Estimates, from a fitted model

The ML-estimated average volume per atom of Cs₃KU₃Se₅S₂₄ is of order 28 Å³.